an ML model of a learned potential gives amorphous Ge11Si10S79 a density (d) of 1.98 g/cm3.

ML-r²SCAN predicts that trigonal CaSrNb4N8 (space group #162) has a me* of 1.33 m_0.